{"compound": "CuTa2O6", "space_group": "P-1", "system": "(010) surface", "method": "ML-r2SCAN", "ionization potential [eV]": 7.3}